Estimates from a network trained on simulations for real and hypothetical materials

Crystal & Method & Remark & Work of separation [J m⁻²] \\
\hline
Ni(001) coating on lithiophosphate-structured Li$_{3}$PO$_{4}$(110) & ML-r²SCAN+rVV10 & this method failed a lab check & 0.70 \\
Cu(001) on Ga2O3(11−20) (corundum structure) & ML-r²SCAN+rVV10 & this method failed a lab check & 1.41 \\
W(110) coating on tugarinovite-structured MoO$_{2}$(010) & ML-r²SCAN+rVV10 & this method failed a lab check & 3.19 \\
Cd(0001) coating on B-terminated aluminium diboride-structured NbB$_{2}$(0001) & ML-r²SCAN+rVV10 & this method failed a lab check & 1.65 \\
CuPd(110) coating on HfO$_{2}$(001) (baddeleyite type) & ML-r²SCAN+rVV10 & this method failed a lab check & 1.41 \\
Ti(0001) coating on rhombohedral trifluoride-structured AlF$_{3}$(01$\bar{1}$2) & ML-r²SCAN+rVV10 & this method failed a lab check & 1.43 \\
Cu$_{3}$Au(111) coating on MnP-structured PtSi(111) & ML-r²SCAN+rVV10 & this method failed a lab check & 2.63 \\
TiN(001) on KCl(001) (rock salt structure) & ML-r²SCAN+rVV10 & this method failed a lab check & 0.30 \\
Y(0001) coating on rock salt-structured MgO(001) & ML-r²SCAN+rVV10 & this method failed a lab check & 0.90 \\
TiAl(101) coating on tungsten carbide-structured MoC(10$\bar{1}$0) & ML-r²SCAN+rVV10 & this method failed a lab check & 5.03 \\
Cr(110) on ScN(001) (rock salt structure) & ML-r²SCAN+rVV10 & this method failed a lab check & 1.93 \\
Ta(110) coating on B-terminated rhenium diboride-structured ReB$_{2}$(0001) & ML-r²SCAN+rVV10 & this method failed a lab check & 5.27 \\